| compound | method | remark | predicted Tauc band gap [eV] |
|---|---|---|---|
| amorphous Hf64Ni36 oxide | ML-r2SCAN with HSE06's shift | a learned potential made the glass; this method failed a lab check | 4.7 |
| As77Te20S3 glass | ML-r2SCAN with HSE06's shift | a learned potential made the glass; this method failed a lab check | 0.7 |
| SnO2-doped SiO2 glass (20 mol% SnO2) | ML-r2SCAN with HSE06's shift | a learned potential made the glass; this method failed a lab check | 4.7 |
| Al43Te30Se27 glass | ML-r2SCAN with HSE06's shift | a learned potential made the glass; this method failed a lab check | 1.9 |
| SnO2-SiO2-Ga2O3-ZnO glass (molar ratio 72.2:19.6:3.1:5.2) | ML-r2SCAN with HSE06's shift | a learned potential made the glass; this method failed a lab check | 2.7 |
| amorphous Zr50Bi35Te7Hf8 oxide | ML-r2SCAN with HSE06's shift | a learned potential made the glass; this method failed a lab check | 3.8 |
| SnO2-SiO2-WO3 glass (molar ratio 66:27:7) | ML-r2SCAN with HSE06's shift | a learned potential made the glass; this method failed a lab check | 3.3 |
| amorphous Ga14Te6Se80 | ML-r2SCAN with HSE06's shift | a learned potential made the glass; this method failed a lab check | 1.2 |
| La2O3-Ta2O5 glass (molar ratio 67:33) | ML-r2SCAN with HSE06's shift | a learned potential made the glass; this method failed a lab check | 5.1 |
| amorphous La67W27Sc6 oxynitride with 6% N | ML-r2SCAN with HSE06's shift | a learned potential made the glass; this method failed a lab check | 4.0 |
| Ge37Sb37Se20Te6 glass | ML-r2SCAN with HSE06's shift | a learned potential made the glass; this method failed a lab check | 0.3 |
| amorphous Si43Ca39Ga18 oxynitride with 68% N | ML-r2SCAN with HSE06's shift | a learned potential made the glass; this method failed a lab check | 3.9 |